- SrGe2S3 [Cmcm]: ML-r2SCAN transverse speed of sound 2.08 km/s
- Ca2RhPt [Fm-3m]: ML-r2SCAN −ε_1/ε_2 at 633 nm 1.13
- K3Mg2VF9 [C2/m]: ML-r2SCAN+U and HSE06 electronic polarizability α_e 12.7 Å³ per formula unit
- Hf2Pa2BrO8F [Pmc2_1]: ML-r2SCAN+SOC spin-splitting parameter α of the valence band 0.1198 eV Å